Predictions of a model fitted to DFT

When Ho(OH)2Cl [P21/m] is calculated with ML-r²SCAN+rVV10, the elastic constant (C11) is 120 GPa. We ran ML-r²SCAN on Sn5Si [C2/m] and found that its daylight through a 10 nm film is 16.2 %. We ran ML-r²SCAN+rVV10 on Mg4 O5 Se1 [Pnma] (temp. 300 K) and found that its lattice thermal diffusivity is 3.30 mm²/s. When ScZrNiGa [F-43m] is calculated with ML-r²SCAN, the unscreened plasma energy of free electrons is 3.02 eV.